Estimates for ideal, clean interfaces

Crystal & Theory & Remark & Work of separation [J/m²] \\
\hline
hexagonal Nb$_{2}$AlC(0001) deposited on cubic FeRh(110) & surrogate r2SCAN+rVV10 & - & 4.7 \\
cubic La(111) deposited on bcc Nb(110) & surrogate r2SCAN+rVV10 & - & 2.8 \\
rhombohedral PdCoO$_{2}$(01$\bar{1}$5) deposited on trigonal Ag$_{2}$F(10$\bar{1}$0) & surrogate r2SCAN+rVV10 & - & 1.6 \\
cubic Nb$_{3}$Ge(110) deposited on hexagonal Pt$_{2}$B(0001) & surrogate r2SCAN+rVV10 & - & 4.5 \\
tetragonal ZrSiSe(001) deposited on orthorhombic BiInO$_{3}$(110) & surrogate r2SCAN+rVV10 & this method failed a lab check: work of separation & 0.3 \\
tetragonal RbAlF$_{4}$(100) deposited on monoclinic BiVO$_{4}$(11$\bar{1}$) & surrogate r2SCAN+rVV10 & - & 0.6 \\
Im-3m V(100) on C2/m Hf2Te(001) & surrogate r2SCAN+rVV10 & - & 2.3 \\
Pm-3m YbHg(111) on P-3m1 HfTe2(0001) & surrogate r2SCAN+rVV10 & - & 1.2 \\